Machine-learning estimates, not calculations

## Pbcn Mo<sub>2</sub>C(101)/Pnma SrGd<sub>2</sub>O<sub>4</sub>(100)
ML-estimated r2SCAN+rVV10 results
remark: this method failed a lab check: work of separation
work of separation: 1.55 J/m²